Surrogate-model predictions

## polar orthorhombic HfO2 in Pca21, Te substituting for O beside Na at a Hf site
ML-estimated HSE06 results
charge-conserving binding energy for Na_Hf(-3) + Te_O(0) → Na_Hf–Te_O(-3): 0.85 eV

## wurtzite GaN in P63mc, P occupying one N site and Mn occupying one Ga site side by side
estimated HSE06 results
remark: shallow levels aren't counted
location of ε(+2/+1) above the valence band edge: 0.47 eV

## 3C-SiC, Ni atom at an interstitial site [+2]
ML-predicted r2SCAN results
migration barrier: 2.75 eV

## Al2O3, Nb_Al with a neighbouring V_Al with charge -2, corundum
ML-r2SCAN results
migration energy: 2.65 eV